Estimates for ideal, clean interfaces

At the ML-estimated r2SCAN+rVV10 level, P63/mmc VP(10-10) on Fm-3m CaS(100) (remark: this method failed a lab check: work of separation) shows a work of separation of 0.4 J/m2.
At the ML-estimated r2SCAN+rVV10 level, Ni2B(101) [I4/mcm] on RhTe(10-10) [P63/mmc] shows a work of separation of 2.3 J/m2.
At the ML-estimated r2SCAN+rVV10 level, InPS4(100) [I-4] on B6O(10-11) [R-3m] shows a work of separation of 2.1 J/m2.
According to ML-estimated r2SCAN+rVV10, Na(110) in contact with Sr-terminated SrVO3(001) (remark: this method has passed no lab check, and failed one on pairs that react) has a work of separation of 0.5 J/m2.